# Machine-learning estimates for known or invented materials (not first-principles results)

formula & method & remark & result \\
\hline
film of half-Heusler TmNiSb(110) on wurtz-stannite Cu$_{2}$HgSiSe$_{4}$(110) & ML-r²SCAN+rVV10 with HSE06 band edges & 4f levels left out & valence band discontinuity ΔE$_{v}$ (positive if higher in TmNiSb) 0.78 eV \\
film of rock-salt lithium fluoride (100) on cubic strontium zirconate (110) & ML-r²SCAN+rVV10 with HSE06 band edges & - & valence band discontinuity ΔE$_{v}$ (positive if higher in LiF) -3.19 eV \\
P-3m1 Li2CeP2(0001) on P63/mmc MoTe2(0001) & ML-r²SCAN+rVV10 with HSE06 band edges & - & valence band discontinuity ΔE$_{v}$ (positive if higher in Li$_{2}$CeP$_{2}$) 0.45 eV \\
film of rhombohedral ferric oxide (01-12) on cubic lead titanate (100) & ML-r²SCAN+rVV10 with HSE06 band edges & - & valence band discontinuity ΔE$_{v}$ (positive if higher in Fe$_{2}$O$_{3}$) -0.06 eV \\
film of rhombohedral gallium oxide (0001) on M'-GdTaO$_{4}$(010) & ML-r²SCAN+rVV10 with HSE06 band edges & 4f levels left out & valence band discontinuity ΔE$_{v}$ (positive if higher in Ga$_{2}$O$_{3}$) 0.71 eV \\
film of orthorhombic scandium(III) selenide (001) on tetragonal germanium dioxide (110) & ML-r²SCAN+rVV10 with HSE06 band edges & - & valence band discontinuity ΔE$_{v}$ (positive if higher in Sc$_{2}$Se$_{3}$) 3.15 eV \\
film of orthorhombic calcium sulfate (100) on cubic indium phosphide (111)A, coincidence cell 2 & ML-r²SCAN+rVV10 with HSE06 band edges & - & valence band discontinuity ΔE$_{v}$ (positive if higher in CaSO$_{4}$) -4.02 eV \\
film of cubic aluminum phosphide (110) on monoclinic Ba$_{3}$As$_{14}$(010) & ML-r²SCAN+rVV10 with HSE06 band edges & - & valence band discontinuity ΔE$_{v}$ (positive if higher in AlP) -0.43 eV \\
film of cubic gallium phosphide (100) on cubic lead telluride (110) & ML-r²SCAN+rVV10 with HSE06 band edges & - & valence band discontinuity ΔE$_{v}$ (positive if higher in GaP) -0.17 eV \\
film of orthorhombic Ca$_{3}$SiO(110) on orthorhombic strontium hafnate (001) & ML-r²SCAN+rVV10 with HSE06 band edges & - & valence band discontinuity ΔE$_{v}$ (positive if higher in Ca$_{3}$SiO) 5.10 eV \\
film of cubic magnesium ditelluride (100) on trigonal silica(10-10) & ML-r²SCAN+rVV10 with HSE06 band edges & - & valence band discontinuity ΔE$_{v}$ (positive if higher in MgTe$_{2}$) 4.10 eV \\
film of MoSi2-type OsAl$_{2}$(001) on tetragonal magnesium silicon arsenide (101) & ML-r²SCAN+rVV10 with HSE06 band edges & - & valence band discontinuity ΔE$_{v}$ (positive if higher in OsAl$_{2}$) 0.26 eV \\
Fm-3m PbF2(111) on R-3m Cs2O(0001) & ML-r²SCAN+rVV10 with HSE06 band edges & - & valence band discontinuity ΔE$_{v}$ (positive if higher in PbF$_{2}$) -4.47 eV \\
film of orthorhombic Ba$_{2}$ZnAs$_{2}$(010) on hexagonal thallium indium disulfide (0001) & ML-r²SCAN+rVV10 with HSE06 band edges & - & valence band discontinuity ΔE$_{v}$ (positive if higher in Ba$_{2}$ZnAs$_{2}$) 0.54 eV \\
film of cubic aluminum arsenide (110) on cubic zinc sulfide (110) & ML-r²SCAN+rVV10 with HSE06 band edges & - & valence band discontinuity ΔE$_{v}$ (positive if higher in AlAs) 1.21 eV \\
film of cubic ErNiSb(110) on monoclinic yttrium tantalate (11-1) & ML-r²SCAN+rVV10 with HSE06 band edges & 4f levels left out & valence band discontinuity ΔE$_{v}$ (positive if higher in ErNiSb) 4.50 eV \\